ML-r²SCAN+rVV10 with HSE06 band edges gives single-layer PbI2 contacted by Ti (10-11) (remark: this method failed a lab check) an electron barrier of 1.14 eV.